Approximate values: calculated results with some random noise added.

For Hf on Ge's site next to a vacancy of Ge in α-quartz GeO2 (P3121) (remark: the host may rearrange around Hf_Ge–v_Ge(+2); a lower state of Hf_Ge–v_Ge(+2) may be missing; v_Ge can rearrange into a lower defect), approximate HSE gives the complex binding energy (> 0 is attractive) for Hf(Ge)^+ + Va(Ge)^0 + h⁺ ⇌ (Hf(Ge)-Va(Ge))^2+ as 2.1 eV.
In the case of the B-Ge pair (B(Si)–Ge(Si)) in alpha-quartz silica (P3221, #154) (remark: the host may rearrange around B_Si–Ge_Si(-3); some electrons of B_Si–Ge_Si(-3) may be the host's own; B_Si–Ge_Si(-3) may not be converged), the complex binding energy (> 0 is attractive) for B(Si)^- + Ge(Si)^- + e⁻ ⇌ (B(Si)-Ge(Si))^3- from approximate HSE is about 1.10 eV.
As for Sn on Ga's site next to W on In's site in InGaZnO4 (P2/m, an ordered alloy) (remark: Sn_Ga–W_In(+2) can rearrange into a lower defect), the complex binding energy (> 0 is attractive) for Fermi energy at the conduction band edge with approximate HSE comes out at -0.39 eV.
The approximate PBE0 functional places the complex binding energy (> 0 is attractive) for Mg(Sc)^0 + Va(Sc)^+ ⇌ (Mg(Sc)-Va(Sc))^+ for Mg on Sc's site next to a vacancy of Sc in cubic Sc2O3 (Ia-3) (remark: Mg_Sc–v_Sc(+1) can rearrange into a lower defect; the host may rearrange around Mg_Sc–v_Sc(+1); the host may rearrange around v_Sc(+1)) at 0.92 eV.
In the approximate HSE description of the O-H pair (O(P)–H(i)) in zinc-blende indium phosphide (F-43m, #216), the complex binding energy (> 0 is attractive) for Fermi energy at the valence band edge is about 0.95 eV.
Approximate HSE | the La-N pair (La(Hf)–N(O)) in monoclinic hafnium oxide (P21/c, #14) (remark: the host may rearrange around La_Hf–N_O(+3)) | complex binding energy (> 0 is attractive) for La(Hf)^- + N(O)^4+ ⇌ (La(Hf)-N(O))^3+ | about 1.63 eV
For the vacancy-H pair (Va(Hf)–H(i)) in hafnium silicate (I41/amd, #141) (remark: v_Hf(-4) may not be converged), the complex binding energy (> 0 is attractive) for Va(Hf)^4- + H(i)^+ ⇌ (Va(Hf)-H(i))^3- at the approximate PBE0 level of theory is about 3.4 eV.
In this work, the complex binding energy (> 0 is attractive) for Y(Hf)^- + Va(O)^- ⇌ (Y(Hf)-Va(O))^2- for the Y-vacancy pair (Y(Hf)–Va(O)) in hafnon (hafnium silicate) at the approximate HSE level is -0.2 eV.
The approximate HSE value of the complex binding energy (> 0 is attractive) for F(O)^+ + Va(Ge)^3- ⇌ (F(O)-Va(Ge))^2- for F on O's site next to a vacancy of Ge in rutile GeO2 (P42/mnm) (remark: F_O–v_Ge can rearrange into a lower defect; v_Ge can rearrange into a lower defect) is about 2.60 eV.
Our approximate PBE0 estimate of the complex binding energy (> 0 is attractive) for N(O)^- + H(i)^+ ⇌ (N(O)-H(i))^0 for the N-H pair (N(O)–H(i)) in rutile tin dioxide is about 1.82 eV.
We report the approximate r²SCAN complex binding energy (> 0 is attractive) for Ga(Zn)^+ + Va(Zn)^2- ⇌ (Ga(Zn)-Va(Zn))^- for the Ga-vacancy pair (Ga(Zn)–Va(Zn)) in B4 zinc oxide as about 0.92 eV.
Here the complex binding energy (> 0 is attractive) for Be(B)^0 + C(N)^+ ⇌ (Be(B)-C(N))^+ for the Be-C pair (Be(B)–C(N)) in hexagonal boron nitride is given by approximate HSE as about 0.79 eV.
For Ga on Zn's site next to interstitial O in InGaZnO4 (P2/m, an ordered alloy), we find the approximate PBE0 complex binding energy (> 0 is attractive) for Ga(Zn)^+ + O(i)^2- ⇌ (Ga(Zn)-O(i))^- to be about 0.9 eV.
Going by approximate HSE, the complex binding energy (> 0 is attractive) for Fermi energy at mid-gap for the Mg-O pair (Mg(Zn)–O(i)) in IGZO (P2/m, #10, ordered alloy phase) should be 0.09 eV.
For the vacancy-H pair (Va(In)–H(i)) in IGZO (P2/m, #10, ordered alloy phase), the approximate HSE complex binding energy (> 0 is attractive) for Fermi energy at the conduction band edge is 2.54 eV.
